# Approximate values from a learned model (not first-principles results)

| Formula | Symmetry | System | Theory | Remark | Result |
|---|---|---|---|---|---|
| monoclinic InSrSbS4 | P21/m | - | ML-r²SCAN+rVV10 | - | mh* 1.15 m0 |
| orthorhombic Ge4Se9 | Pca21 | chlorine-on-selenium substitution | ML-r²SCAN+rVV10 with HSE06 band edges | further charges may be stable | trap level Et − Ev (1+/0) 1.19 eV |
| (11-20)-oriented trigonal TaW2N5 surface | P3 | - | ML-r²SCAN | - | WF 5.04 eV |
| Cs2Fe2ZrW6O24 | P-1 | - | ML-r²SCAN+U | without LO-TO splitting | highest-frequency Γ mode without LO–TO splitting 1028 1/cm |
| CsIn9As8Se2 | I-4m2 | (100) surface | ML-r²SCAN | - | ionization energy 4.88 eV |
| cubic InPtZn2 | Fm-3m | - | ML-PBEsol | - | electron-phonon resistivity at 300 K 10.7 micro-ohm cm |
| (100)-oriented tetragonal MgAu5Ga surface | P4/mmm | - | ML-r²SCAN | - | WF 4.58 eV |
| rhombohedral LaCuO2 (01-12) on a tetragonal Ca2ZnN2 (001) substrate | - | - | ML-r²SCAN+rVV10 | this method failed a lab check | separation work 0.89 J/m2 |
| β-Al0.75In0.5Ga0.75O3/β-Al0.75In0.25GaO3 heterojunction, pseudomorphic on β-Al0.75Ga1.25O3(010) | - | - | an ML model of a dielectric-dependent hybrid with spin–orbit coupling | this method failed a lab check | valence band step from β-Al0.75In0.25GaO3 to β-Al0.75In0.5Ga0.75O3 0.06 eV |
| orthorhombic Cu2SiS2Se | Pccm | - | ML-r²SCAN | - | high-frequency dielectric constant ε∞ 7.94 |
| CsNiCl3 | P63/mmc | at 300 K | ML-r²SCAN+U | - | isotope-pure lattice thermal conductivity (LTC) 1.74 W/m-K |
| HfGe3O8 | P-1 | neutral O vacancy, O-rich | ML-r²SCAN | - | ΔEf 4.34 eV |